| crystal | space group | case | theory | remark | result |
|---|---|---|---|---|---|
| ZrSc5C4 | C2/m | (11-1) surface | ML-DFT (r2SCAN) | - | work function 2.99 eV |
| Yb(110) (Fm-3m) contact on RbMnF3(111) (Pm-3m) | - | - | ML-r²SCAN+rVV10 with HSE06 band edges | this method failed a lab check | electron barrier 1.45 eV |